Machine-learning estimates (not first-principles results).

## Hf2NbSi2 (P4/mbm)
ML-r2SCAN results
66 component of the elastic stiffness tensor in Voigt notation: 112.0 GPa

## monoclinic AgNb2Se4 (Pm)
ML-r2SCAN+rVV10 results
66 component of the elastic stiffness tensor in Voigt notation: 33.2 GPa

## SrYAlS4 (P-1)
ML-r2SCAN results
66 component of the elastic stiffness tensor in Voigt notation: 26.0 GPa

## Mg5CrSnSe6S (P1)
ML-r2SCAN results
66 component of the elastic stiffness tensor in Voigt notation: 17.8 GPa